# Approximate values from a learned model for materials that may not exist

Nb3Ca2SrN3O6 (P4/nmm, tetragonal) | ML-r2SCAN | effective mass of electrons 0.35 m₀
SnAg2Cl6 (P-31m, trigonal) | ML-r2SCAN | effective mass of electrons 0.49 m₀
RaSi4O9 (P-6c2) | ML-r2SCAN, without spin-orbit coupling, over all directions | effective mass of electrons 0.52 m₀
C3HF6KO4S2 (C2/c, monoclinic) | ML-r2SCAN+rVV10 | effective mass of electrons 4.1 m₀
HgICl (P21/m, monoclinic) | ML-r2SCAN+rVV10 | effective mass of electrons 0.38 m₀
Ga2CdBr2Cl2 (C2/m, monoclinic) | ML-r2SCAN+rVV10 | effective mass of electrons 0.57 m₀
C7H14Ag2N4S2 (P-1) | ML-r2SCAN+rVV10 | effective mass of electrons 2.24 m₀
PtSmGeBr7 (C2/m, monoclinic) | ML-r2SCAN+rVV10 | effective mass of electrons 1.07 m₀
MgMnCl6 (C2) | ML-r2SCAN+U+rVV10 | effective mass of electrons 3.6 m₀
Fe3InCr2Sr7O16 (P-1, triclinic) | ML-r2SCAN+U | effective mass of electrons 9.9 m₀
Cu16Mn7Sb8AsO48 (R3m, rhombohedral) | ML-r2SCAN+U | effective mass of electrons 2.45 m₀
Al2Ba2O5 (Imma, orthorhombic) | ML-r2SCAN | effective mass of electrons 0.52 m₀